These calculated values have been blurred a little, so none is exact.

Next is Fm-3m MgO(100) on C2/c Bi2Se3O10(11-1), where approximate r2SCAN+rVV10 with HSE06 band edges puts the conduction band offset E<sub>c</sub>(MgO) − E<sub>c</sub>(Bi<sub>2</sub>Se<sub>3</sub>O<sub>10</sub>) at about 3.2 eV.
When silicon incorporated on aluminum, gallium or indium sites at the interface between In<sub>0.5</sub>Al<sub>0.5</sub>P and the In<sub>0.5</sub>Ga<sub>0.5</sub>P(001) substrate (incorporated dose: 1.55x10^14 at/cm2) is treated with approximate HSE06, the partitioning energy (bulk In<sub>0.5</sub>Al<sub>0.5</sub>P minus bulk In<sub>0.5</sub>Ga<sub>0.5</sub>P) is about 0.2 eV.
Estimated upper limit on E<sub>mig</sub> for 3D diffusion for In migration by the vacancy mechanism in ZrO2 (P21/c, monoclinic, on Zr's site, paired with a vacancy of Zr, charge -5) (remark: The guest and the vacancy have formal charges of one sign, so they may repel, and be kept together only by the definition) (approximate r²SCAN): about 3.4 eV.
Note on the Rh Σ11(332) grain boundary (structure 2) with C at interstitial site 1, H at interstitial site 2, substitutional S at the loose site and substitutional C at the tight site: segregation energy per point defect with approximate HSE06 (Ansatz, on a learned potential's structure, coarse mesh) is about -0.50 eV.
In the case of interstitial As (As<sub>i</sub>) diffusion in Ge (q=+1), the energy barrier for three-dimensional migration from approximate r²SCAN is about 0.28 eV.
What does approximate HSE06 with spin–orbit coupling give for the valence band offset E<sub>v</sub>(Al<sub>0.8125</sub>Ga<sub>0.1875</sub>As<sub>0.0625</sub>Sb<sub>0.9375</sub>) − E<sub>v</sub>(Al<sub>0.125</sub>Ga<sub>0.875</sub>Sb) of the junction between Al<sub>0.8125</sub>Ga<sub>0.1875</sub>As<sub>0.0625</sub>Sb<sub>0.9375</sub> and Ga<sub>0.875</sub>Al<sub>0.125</sub>Sb on a (110) GaSb substrate? -0.36 eV.
In approximate r2SCAN+rVV10 with HSE06 band edges, the conduction band offset E<sub>c</sub>(ZnPS<sub>3</sub>) − E<sub>c</sub>(SnSb<sub>2</sub>Te<sub>4</sub>) associated with the 2D heterostructure ZnPS<sub>3</sub>/SnSb<sub>2</sub>Te<sub>4</sub> is about 1.00 eV.
For reference, the approximate HSE06 relative energy when substituting for Ge in the bulk-like region of Ge (main interface site = 0) for Al_Ge or Al_Si at the Ge/Si(111) interface (incorporated dose: 1.95x10^14 at/cm2) is -0.1 eV.
Using approximate PBE0, we find that the (1+/2+) level relative to the valence band maximum for the Sc–Ti complex (Sc<sub>Hf</sub>–Ti<sub>Hf</sub>) in m-HfO<sub>2</sub> (remark: the host may rearrange around Sc_Hf–Ti_Hf(+1)) is 0.92 eV.
For the F–F complex (F<sub>O</sub>–F<sub>O</sub>) in quartz-type GeO<sub>2</sub>, approximate HSE06 gives the binding energy (energy cost of separating the pair) for neutral pair from neutral constituents as about 2.6 eV.
The approximate r²SCAN relative energy when substituting for Si in the bulk-like region of Si (main interface site = 0) for N in place of Ge or Si at the interface of Si on Si0.75Ge0.25(001) (1.66×10¹⁴ per cm²) (remark: another sort of site lies lower; the alloy is an ordered stand-in; a nearly equal site gives another shift) is 0.17 eV.
In the approximate r²SCAN description of the Se–vacancy complex (Se<sub>S</sub>–Vac<sub>S</sub>) in molybdenite (MoS<sub>2</sub>) (P6<sub>3</sub>/mmc, No. 194) (remark: Se_S–v_S(-1) has its parts in two layers), the (1-/0) level relative to the valence band maximum is about 1.14 eV.
Question: For the Mg–S complex (Mg<sub>Al</sub>–S<sub>N</sub>) in AlN (remark: at or just beyond a band edge in HSE06), what is the (1-/0) level's depth below the conduction band minimum in approximate HSE06? Answer: about 0.03 eV.
